Machine-learning estimates, not calculations

## WB (001) (I41/amd) with a MoO2 (001) (P42/mnm) overlayer
surrogate r2SCAN+rVV10 results
work of separation W_sep: 2.14 J m⁻²

## Pd2Si (0001) (P-62m) with a TbMg (111) (Pm-3m) overlayer
surrogate r2SCAN+rVV10 results
work of separation W_sep: 3 J m⁻²

## Pm-3n Nb3Au(111) on P63mc ZnS(10-10) [4H polytype]
surrogate r2SCAN+rVV10 results
remark: this method failed a lab check: work of separation
work of separation W_sep: 2.24 J m⁻²

## P63/mmc Tc(10-10) on Pm-3m Mg3NF3(100)
surrogate r2SCAN+rVV10 results
remark: this method failed a lab check: work of separation
work of separation W_sep: 1.97 J m⁻²